HfMgSiGeAs3P (C2), As vacancy, in the growth that favours it most / ML-r²SCAN with HSE06 band edges (remark: further charges may be stable) / energy of defect formation with the Fermi level at the gap centre: 2.08 eV